Estimates, from a fitted model

For each compound: ML-estimated formation enthalpy [eV/atom]; ML-estimated polycrystalline Young's modulus [GPa]; ML-estimated atomic volume Ω [Å³/atom]
CeSi3 -0.54 150 18.33
KYb2Sb2As3O16 -2.18 105 14.16
Yb2Cu4Ge3S11 -0.87 65 20.4
ErTm2N3 -2.02 309 13.99
Hg2PbO4 -0.69 57 15.14
Cu3Pb [Pmmn] 0.06 92 15.09
Sc0.08Nb2.92Os -0.24 265 16.95
SbAuF6 -1.87 15.8 15.99